Machine-learning estimates, not calculations

surrogate HSE06 run on hafnium zirconium oxide (HfZrO4) (No. 7), (Cd_Zr + V_Zr) complex, atomically ordered alloy finished: association energy (Cd_Zr⁻² + V_Zr⁻⁴ ⇌ (Cd_Zr–V_Zr)⁻⁶, positive if bound) = -0.86 eV
ML-HSE06 run on polar orthorhombic HfO2 (No. 29), (Be_i + K_i) complex finished: association energy (n-type limit, EF = Ec, positive if bound) = 0.51 eV
surrogate HSE06 run on β-Ga2O3 (C2/m), Ba on Ga's site next to Ti on Ga's site finished: association energy (n-type limit, EF = Ec, positive if bound) = 0.06 eV
ML-HSE06 run on Si, (Pd_Si + O_i) complex finished: association energy (neutral defects, positive if bound) = 0.57 eV
ML-estimated HSE06 run on C (No. 227), (Pd_C + Li_i) complex finished: association energy (Pd_C⁻¹ + Li_i⁺¹ ⇌ (Pd_C–Li_i)⁰, positive if bound) = 2.89 eV
ML-HSE06 run on alpha-BeO, (Ge_Be + K_i) complex finished: association energy (Ge_Be⁺² + K_i⁺¹ ⇌ (Ge_Be–K_i)⁺³, positive if bound) = -1.52 eV
surrogate HSE06 run on cadmium telluride (CdTe), (S_Te + Fe_i) complex finished: association energy (S_Te⁰ + Fe_i⁰ ⇌ (S_Te–Fe_i)⁰, positive if bound) = 0.17 eV
ML-predicted HSE06 run on 4H-SiC (No. 186), (Al_C + Be_i) complex finished: association energy (neutral defects, positive if bound) = 1.64 eV
surrogate HSE06 run on gallium nitride (GaN), (Hf_Ga + Ta_Ga) complex finished: association energy (neutral defects, positive if bound) = 0.39 eV
ML-predicted HSE06 run on indium phosphide (InP), (F_P + V_P) complex finished: association energy (n-type limit, EF = Ec, positive if bound) = 0.75 eV
surrogate HSE06 run on aluminum nitride (AlN), (C_N + Mn_Al) complex finished: association energy (neutral defects, positive if bound) = 1.32 eV
estimated HSE06 run on zircon (ZrSiO4), (Cl_O + Hf_Si) complex finished: association energy (Cl_O⁻¹ + Hf_Si⁰ ⇌ (Cl_O–Hf_Si)⁻¹, positive if bound) = 0.38 eV